# Machine-learning estimates for real and hypothetical materials (not simulated directly)

[ML-r²SCAN+rVV10] trigonal BaSb2O6(10-11)/rhombohedral Sb2Te3(0001) interface (remark: this method failed a lab check): interfacial work of separation = 0.31 J/m^2
[ML-DFT (r2SCAN)] orthorhombic Nb1 V1 Zr2 [Ama2, orthorhombic]: plasma frequency ωp = 2.36 eV
[ML-r²SCAN with HSE06 band edges] Nb2Se3 on 3C-SiC(110) (remark: this method failed a lab check): electron injection barrier = 0.37 eV
[ML-r²SCAN with hybrid band edges] amorphous Zr0.9Hf0.1O2 on monolayer MoSe2 (remark: a learned potential made the glass; this method failed a lab check): conduction-band offset (Zr0.9Hf0.1O2 minus MoSe2) = 1.46 eV
[ML-DFT (r2SCAN)] orthorhombic Be6 Os1 Pm2 [Pmc2_1, orthorhombic]: B0 = 91 GPa
[ML-DFT (r2SCAN)] Ta3B4 on top of SiGe(001): energy per unit interface area = 1.70 J/m^2
[ML-DFT (r2SCAN)] a-ZnO–P2O5–Na2O (81.7 mol% ZnO, 13 mol% P2O5, 5.3 mol% Na2O) (remark: a learned potential made the glass): static dielectric constant = 9.8
[ML-r²SCAN+rVV10 with HSE06 band edges] antifluorite Na2O(111) on tetragonal CaO2(001): valence-band offset (Na2O minus CaO2) = 1.91 eV